Rough figures, taken from calculations and perturbed at random

Compound & Symmetry & Case & Functional & Long-range migration barrier (along [1 0 1]) [eV] \\
\hline
HfO2 & P21/c & migration of interstitial Ti, monoclinic, charge +4 & approximate HSE06 & 2.1 \\